crystal & space group & system & theory & result \\
\hline
KSiBO$_4$ & I-4 & T = 300 K & ML-r2SCAN meta-GGA & isotopically pure lattice thermal conductivity 7.2 W/(m K) \\
LuSiPO6 & P21/m & - & ML-r2SCAN meta-GGA & mean lattice thermal conductivity with one isotope of each element at 300 K by the Boltzmann equation in r2SCAN 7.8 W/(m K) \\
magnesium gallium fluoride MgGaF$_5$ & C2/c & T = 300 K & ML-r2SCAN+rVV10 & isotopically pure lattice thermal conductivity 4.8 W/(m K) \\
Mg2GeO4 & Fd-3m & temperature: 300 & ML-r2SCAN meta-GGA & mean lattice thermal conductivity with one isotope of each element at 300 K by the Boltzmann equation in r2SCAN 37 W/(m K) \\
lithium aluminum tin carbide Li$_4$Al$_4$SnC$_7$ & P-1 & T = 300 K & ML-r2SCAN meta-GGA & isotopically pure lattice thermal conductivity 9.3 W/(m K) \\
lanthanum gallium aluminum sulfide LaGa$_2$AlS$_6$ & C2/c & T = 300 K & ML-r2SCAN meta-GGA & isotopically pure lattice thermal conductivity 1.40 W/(m K) \\
SbAl$_2$O$_4$F & P3$_2$ & T = 300 K & ML-r2SCAN meta-GGA & isotopically pure lattice thermal conductivity 3.5 W/(m K) \\
TmLa2O4I & P-1 & at 300 K & ML-r2SCAN meta-GGA & isotopically pure lattice thermal conductivity 3.9 W/(m K) \\
In$_6$TeO$_{12}$ & R-3 & temperature: 300 & ML-r2SCAN meta-GGA & mean lattice thermal conductivity with one isotope of each element at 300 K by the Boltzmann equation in r2SCAN 5.2 W/(m K) \\
Zn2V3O8 & C2/m & at 300 K & ML-r2SCAN+U & isotopically pure lattice thermal conductivity 4.6 W/(m K) \\
Na$_2$Zn(SeO$_3$)$_2$ & R-3m & T = 300 K & ML-r2SCAN meta-GGA & isotopically pure lattice thermal conductivity 2.23 W/(m K) \\
palladium niobium oxide PdNb$_2$O$_6$ & P4$_2$/mnm & T = 300 K & ML-r2SCAN+U & isotopically pure lattice thermal conductivity 4.5 W/(m K) \\